Machine-learning estimates, not calculations

We ran ML-estimated HSE06 on an O vacancy paired with a Cu interstitial in monoclinic HfO2 and found that its equilibrium binding energy at mid-gap is 0.26 eV.